Rough figures, taken from calculations and perturbed at random

## ZrN in Fm-3m, Pt migration by the vacancy mechanism, rock-salt, on Zr's site, paired with a vacancy of Zr
approximate r2SCAN results
3D migration barrier: 3.41 eV

## bixbyite Y2O3 in Ia-3, cubic, In hopping between interstitial positions, singly positive
approximate r2SCAN results
3D migration barrier: 0.8 eV

## hexagonal La2O3 in P-3m1, trigonal, W hopping between interstitial positions, doubly positive
approximate r2SCAN results
migration energy barrier E_m parallel to the (0 0 1) plane: 1.87 eV

## rutile TiO2 in P4_2/mnm, tetragonal, Ti-vacancy-assisted migration of Ti-site Ta, triply negative
approximate HSE06 results
E_mig along [0 0 1]: 1.54 eV

## zinc-blende BN in F-43m, cubic, Ag hopping between interstitial positions, net charge 0, unpaired electrons: 1
approximate r2SCAN results
3D migration barrier: 2.34 eV

## fluorite-type CaF2 in Fm-3m, cubic, Ca-vacancy-assisted migration of Ca-site Cd, doubly negative
approximate r2SCAN results
3D migration barrier: 2.36 eV

## zinc-blende GaP in F-43m, cubic, Ta hopping between interstitial positions, net charge 0, unpaired electrons: 1
approximate r2SCAN results
remark: The search reached its limit of time before it had tried every likely hop, so a lower path is likelier than usual; If the spin changes on the way, to 3 unpaired electrons, the barrier in r2SCAN could be as low as 1.66 eV; If the spin changes on the way, to 3 unpaired electrons, the barrier in HSE06 could be as low as 1.70 eV
3D migration barrier: 2.39 eV

## zinc-blende CdTe in F-43m, cubic, K hopping between interstitial positions, singly positive
approximate r2SCAN results
3D migration barrier: 0.35 eV